ML-r2SCAN+rVV10 with HSE06 band edges gives single-layer antimony telluride contacted by tantalum nitride (110) (remark: this method failed a lab check) a Schottky barrier height for electrons of -0.16 eV.